Estimates for ideal, clean interfaces

At the surrogate r2SCAN+rVV10 level, cubic ZrRu(100) with a cubic RhSi(110) overlayer shows a work per unit area to separate the interface into two free surfaces of 4.47 J m⁻².
According to surrogate r2SCAN+rVV10, orthorhombic BaCeO3(001) with a bcc Na(110) overlayer (remark: this method failed a lab check: work of separation) has a work per unit area to separate the interface into two free surfaces of 0.68 J m⁻².